Na3InP2 (space group P21/c), (110) surface; ML-DFT (r2SCAN); ionization energy 3.20 eV
amorphous Y0.8Al0.2O1.5 deposited on GaN; ML-r2SCAN with hybrid band edges (remark: a learned potential made the glass; this method failed a lab check); conduction band offset (barrier for electrons) 1.60 eV